Values estimated by a neural network for possibly hypothetical materials

Calculations on triclinic SrLi7Cu4P7Pd7S31 (space group P-1, no. 2) with ML-r2SCAN meta-GGA yield a m* (hole polaron) of 3.14 m₀.

With ML-r2SCAN meta-GGA, we obtain for Sc2WO6 (space group P42/mnm) a m* (hole polaron) of 4.2 m₀.

With ML-r2SCAN meta-GGA, we obtain for La3(BO3)Se3 (space group P-1) a m* (hole polaron) of 1.39 m₀.

Calculations on orthorhombic Ba2LuInS5 (space group Cmc21, no. 36) with ML-r²SCAN+rVV10 and r²SCAN yield a m* (hole polaron) of 2.01 m₀.

Calculations on orthorhombic BaLa2O4 (space group Cmcm, no. 63) with ML-r2SCAN meta-GGA yield a m* (hole polaron) of 7.9 m₀.

Calculations on rhombohedral Ba2PtSe (space group R-3m, no. 166) with ML-r²SCAN+rVV10 and r²SCAN yield a m* (hole polaron) of 1.58 m₀.

Calculations on monoclinic Cs5Sn5Se2N5O3 (space group Pc, no. 7) with ML-r2SCAN meta-GGA yield a m* (hole polaron) of 8.7 m₀.

Calculations on tetragonal Ag2BaGeTe4 (space group I-42m, no. 121) with ML-r²SCAN+rVV10 and r²SCAN yield a m* (hole polaron) of 0.326 m₀.

Calculations on Mg3Hf2ZrN6 (space group C2/m) with ML-r2SCAN meta-GGA yield a m* (hole polaron) of 0.89 m₀.

With ML-r2SCAN meta-GGA, we obtain for monoclinic Ca2TaN3 (space group C2/c, no. 15) a m* (hole polaron) of 1.64 m₀.

Calculations on tetragonal NH4In4I5 (space group P-4, no. 81) with ML-r2SCAN meta-GGA yield a m* (hole polaron) of 1.80 m₀.

With ML-r2SCAN meta-GGA, we obtain for tetragonal Cs2Au2Sn (space group I-42d, no. 122) a m* (hole polaron) of 1.24 m₀.

Calculations on hexagonal Ca2Zn2As2O (space group P63/mmc, no. 194) with ML-r2SCAN meta-GGA yield a m* (hole polaron) of 0.40 m₀.

Calculations on monoclinic YCu3Se3 (space group C2, no. 5) with ML-r²SCAN+rVV10 and r²SCAN yield a m* (hole polaron) of 0.57 m₀.

Calculations on orthorhombic BaCS3 (space group Pnma, no. 62) with ML-r²SCAN+rVV10 and r²SCAN yield a m* (hole polaron) of 3.02 m₀.

Calculations on tetragonal BaCaTi2N4 (space group P4mm, no. 99) with ML-r2SCAN meta-GGA yield a m* (hole polaron) of 1.22 m₀.

With ML-r²SCAN+rVV10 and r²SCAN, we obtain for orthorhombic SrBiAgTe2Se (space group Cmcm, no. 63) a m* (hole polaron) of 1.07 m₀.

With ML-r²SCAN+rVV10 and r²SCAN, we obtain for monoclinic BiMnSbSe2S2 (space group P21, no. 4) a m* (hole polaron) of 1.57 m₀.

Calculations on orthorhombic RaZnS2 (space group Pmn21, no. 31) with ML-r2SCAN meta-GGA yield a m* (hole polaron) of 1.74 m₀.

With ML-r2SCAN meta-GGA, we obtain for TiPbO4 (space group Cm) a m* (hole polaron) of 4.2 m₀.

Calculations on Zn3PdO2(BO3)2 (space group P-1) with ML-r2SCAN meta-GGA yield a m* (hole polaron) of 4.9 m₀.

Calculations on Li4B6O12Se (space group I-43m) with ML-r2SCAN meta-GGA yield a m* (hole polaron) of 18.0 m₀.

Calculations on monoclinic YScTa2O8 (space group P2/c, no. 13) with ML-r2SCAN meta-GGA yield a m* (hole polaron) of 7.4 m₀.

With ML-r²SCAN+rVV10 and r²SCAN, we obtain for CdSn4Te5 (space group P3m1) a m* (hole polaron) of 0.232 m₀.